Learned estimates of DFT results for known or invented materials

When HgZnTeSe [I212121] is calculated with ML-r²SCAN+rVV10 and r²SCAN, the Froehlich coupling parameter of the electron polaron is 0.220. We ran ML-r2SCAN meta-GGA on AuGeS [Pca21] and found that its Poisson coefficient is 0.362.